Machine-learning estimates, not calculations

[estimated HSE06] beta-Ga2O3 [C2/m], Fe on Ga's site next to interstitial C: E_b for (Fe_{Ga}-C_{i})^•• from Fe_{Ga}^× + C_{i}^•• (> 0 is attractive) = 0.04 eV
[surrogate HSE06] monoclinic hafnium(IV) oxide, Fe_{Hf}–Ti_{Hf} complex: E_b for (Fe_{Hf}-Ti_{Hf})′ from Fe_{Hf}′ + Ti_{Hf}^× (> 0 is attractive) = 0.08 eV
[ML-predicted HSE06] hafnium zirconate (HfZrO4) [No. 7], Fe_{Hf}–Sr_{Hf} complex, ordered alloy: E_b for (Fe_{Hf}-Sr_{Hf})^•• from Fe_{Hf}^• + Sr_{Hf}^• (> 0 is attractive) = 0.42 eV
[estimated HSE06] theta-aluminum(III) oxide, B_{Al}–Ge_{Al} complex: E_b for E_F at the VBM (> 0 is attractive) = -0.46 eV
[ML-estimated HSE06] cubic boron nitride, C_{B}–Cl_{i} complex: E_b for E_F at the VBM (> 0 is attractive) = -0.21 eV
[ML-HSE06] 4H-carborundum, Br_{C}–C_{Si} complex: E_b for (Br_{C}-C_{Si})^• from Br_{C}^• + C_{Si}^× (> 0 is attractive) = 2.27 eV
[ML-estimated HSE06] wurtzite GaN [P63mc], Al on Ga's site next to interstitial Fe: E_b for (Al_{Ga}-Fe_{i})^× from Al_{Ga}^× + Fe_{i}^× (> 0 is attractive) = 0.04 eV
[estimated HSE06] baddeleyite (zirconium(IV) oxide), Ti_{Zr}–Co_{i} complex: E_b for (Ti_{Zr}-Co_{i})^× from Ti_{Zr}′ + Co_{i}^• (> 0 is attractive) = 0.64 eV
[ML-estimated HSE06] elemental silicon (Si), Ag_{Si}–Li_{i} complex: E_b for (Ag_{Si}-Li_{i})^× from Ag_{Si}′ + Li_{i}^• (> 0 is attractive) = 0.85 eV
[ML-estimated HSE06] gallium monoarsenide (GaAs), Ga_{As}–Zr_{Ga} complex: E_b for (Ga_{As}-Zr_{Ga})^× from Ga_{As}′ + Zr_{Ga}^• (> 0 is attractive) = 0.63 eV
[ML-predicted HSE06] zinc-blende SiGe, F_{Ge}–K_{i} complex, ordered alloy: E_b for E_F at midgap (> 0 is attractive) = 0.89 eV
[estimated HSE06] CaF2 [Fm-3m], As on F's site next to Sr on Ca's site: E_b for neutral defects (> 0 is attractive) = 0.4 eV
[surrogate HSE06] indium monophosphide (InP), Ga_{P}–V_{P} complex: E_b for E_F at the VBM (> 0 is attractive) = -0.19 eV
[ML-HSE06] bixbyite In2O3 [Ia-3], S on O's site next to S on O's site: E_b for neutral defects (> 0 is attractive) = 0.21 eV
[ML-HSE06] bixbyite yttrium sesquioxide, Al_{Y}–Mo_{Y} complex: E_b for (Al_{Y}-Mo_{Y})′′ from Al_{Y}′ + Mo_{Y}′ (> 0 is attractive) = 0.48 eV
[estimated HSE06] tetragonal rutile tin(IV) oxide, N_{O}–Ni_{i} complex: E_b for (N_{O}-Ni_{i})^•••••• from N_{O}^•••• + Ni_{i}^•• (> 0 is attractive) = -2.27 eV